Calculated results with some random noise added

crystal; symmetry; case; functional; remark; result
wurtzite gallium nitride; P63mc, #186; Be(Ga)–F(N) pair; approximate HSE; -; transition level ε(+1/-1) measured from the VBM 3.47 eV
monoclinic HfO2; P21/c; S on O's site next to Sn on Hf's site; approximate HSE; "S_O–Sn_Hf(+8) has rearranged away from the named sites; the host may rearrange around S_O–Sn_Hf(+8); S_O–Sn_Hf(+8) may not be converged; the host may rearrange around S_O–Sn_Hf(+6); S_O–Sn_Hf(+6) may not be converged; a level of S_O–Sn_Hf may be missing"; transition level ε(+8/+6) measured from the VBM 0.32 eV
HfZrO4 (HZO); Pc, #7; Al(Hf)–La(Zr) pair, atomically ordered alloy; approximate HSE; "Al_Hf–La_Zr(0) can rearrange into a lower defect; the host may rearrange around Al_Hf–La_Zr(0); Al_Hf–La_Zr can rearrange into a lower defect"; transition level ε(0/-2) measured from the VBM 1.23 eV
alpha-alumina; -; C(Al)–Cl(O) pair; approximate HSE; "C_Al–Cl_O(-3) has rearranged away from the named sites; C_Al–Cl_O(-4) can rearrange into a lower defect; C_Al–Cl_O(-4) has rearranged away from the named sites; C_Al–Cl_O(-4) may not be converged; C_Al–Cl_O can rearrange into a lower defect"; transition level ε(-3/-4) measured from the VBM 6.56 eV